This document contains no calculations or measurements, only machine-learned estimates of what each named method would give. Some random noise has been added.

Going by ML-r²SCAN+rVV10, the relaxed separation work for Co (0001) in contact with fluorite-structured CaF2 (111) across an interface containing fluorine at 0.43 monolayer coverage (remark: this method failed a lab check: a work of adhesion's change between two substrates) should be 0.3 J/m2.
Note on the carbon-on-Ge substitution at the buried interface of NiSi2 (fluorite type)-covered Ge (110) (remark: an idealized interface): segregation energy (energy change on moving the dopant from inside the semiconductor to its most stable interface site) with ML-r²SCAN is about -0.2 eV.
For reference, the ML-HSE pair binding energy (neutral charge states, negative if unbound) for the nearest-neighbour configuration of a single phosphorus atom replacing S and the V_Mo defect in monolayer MoS2 is about 1.81 eV.
Evaluating the binding energy (positive if they attract) (between neutral defects) for the Sc–B complex (Sc_i–B_i) in α-SnO (P4/nmm, #129) with ML-HSE gives 0.4 eV.
Here the pair binding energy (neutral defects, > 0 is attractive) for the chromium interstitial neighboring the palladium interstitial (Cr<sub>i</sub>–Pd<sub>i</sub>) in tetragonal STO is given by ML-HSE as 1.2 eV.
Our ML-r²SCAN estimate of the relaxed work of separation for CuPd (110) on X1 oxyorthosilicate-structured La2SiO5 (-101) with 1/2 ML of fluorine trapped beneath the film (remark: not checked against measurements) is 1.15 J/m2.
With ML-r²SCAN, the segregation energy (dopant energy at the best interface site minus that inside the semiconductor) for the H_i defect at an interface site in the a-Y2O3/Si (001) stack (remark: an idealized interface; a learned potential made the glass) is -0.2 eV.
